Estimated by a model fitted to DFT

## diamond-cubic Ge (space group Fd-3m), extra, interstitial N atom beside Ni replacing a Ge atom
ML-HSE06 results
binding energy with the Fermi level at the valence band's top: 1.05 eV

## rutile SnO2 (space group P42/mnm), Mn on Sn's site next to interstitial H
ML-HSE06 results
binding energy for Mn_Sn(0) + H_i(+1) → Mn_Sn–H_i(+1): 0.18 eV

## silicon, C on Si's site next to interstitial Si
surrogate HSE06 results
binding energy (attraction positive) for C_Si(0) + Si_i(-1) → C_Si–Si_i(-1): 1.48 eV

## bulk 2H-WS2, Co_i defect in the first coordination shell of the Cl_S substitutional defect
ML-predicted HSE06 results
equilibrium binding energy at the valence band's top: -0.51 eV

## hexagonal La2O3 (space group P-3m1), Fe at a La site next to substitutional N on the O sublattice
ML-HSE06 results
binding energy (positive if they attract) (Fe_La(0) + N_O(0) → Fe_La–N_O(0)): 0.63 eV

## wurtzite AlN, nearest-neighbor pair of a Zn atom occupying an Al site and a Sr atom occupying an Al site
surrogate HSE06 results
energy gain upon Sr_Al(0) + Zn_Al(0) → Sr_Al–Zn_Al(0): 0.69 eV

## 4H-SiC (space group P63mc), B_Si substitution next to substitutional tin on the carbon sublattice
ML-HSE06 results
association energy for B_Si(-1) + Sn_C(0) → B_Si–Sn_C(-1): 1.32 eV

## zinc-blende ZnTe, Mg-on-Zn substitution directly beside P occupying one Te site
surrogate HSE06 results
binding energy of the -1 complex: 0.27 eV

## zinc-blende SiGe, substitutional S on the Si site immediately neighbouring Se at a site normally held by Si, an ordered alloy
ML-estimated HSE06 results
stabilization energy of the pair in S_Si(+1) + Se_Si(+1) → S_Si–Se_Si(+2): 0.38 eV

## monoclinic HfO2 (space group P21/c), Fe in place of one Hf atom paired with Sn replacing a Hf atom
ML-estimated HSE06 results
stabilization energy of the pair in Fe_Hf(-2) + Sn_Hf(-2) → Fe_Hf–Sn_Hf(-4): -0.58 eV

## fluorite CaF2, interstitial Cu next to interstitial Na
estimated HSE06 results
binding energy of the pair in charge state +2: -0.22 eV

## wurtzite ZnO, Co at an interstitial site as a nearest neighbour of Nb at a site normally held by Zn
ML-estimated HSE06 results
charge-conserving binding energy for Nb_Zn(+3) + Co_i(+2) → Nb_Zn–Co_i(+5): -2.23 eV

## theta-Al2O3, S on the O sublattice and the S_O substitutional defect on neighbouring sites
ML-HSE06 results
binding energy (Fermi level at the conduction band's bottom): 0.12 eV

## α-quartz SiO2, nearest-neighbor pair of a V_Si vacancy and substitutional tin on the silicon sublattice
surrogate HSE06 results
binding energy (positive if they attract) (Fermi level at mid-gap): 2.23 eV

## cubic diamond (C), Pt_C-C_i complex
ML-predicted HSE06 results
binding energy associated with Pt_C(-1) + C_i(0) → Pt_C–C_i(-1): 4.41 eV

## crystalline InGaZnO4, with Ga and Zn ordered in rows, K_In-P_Ga pair
ML-predicted HSE06 results
binding energy (positive if they attract) (K_In(0) + P_Ga(+2) → K_In–P_Ga(+2)): 0.62 eV